# Machine-learning estimates for known or invented materials (not first-principles results)

ML-DFT-r2SCAN run on PtMgNb (Pnma) finished: reflectance at 450 nm = 52.2 %
ML-DFT-r2SCAN run on SSiP (P3m1) finished: gap to the next-higher conduction band = 0.81 eV